Machine-learning estimates, not calculations

Q: What does ML-predicted HSE06 give for a complex of a La atom occupying a Hf lattice site and a K atom occupying a Hf lattice site in m-HfO₂ (remark: shallow levels aren't counted)?
A: The transition level below conduction band (+1/0) is 5.08 eV.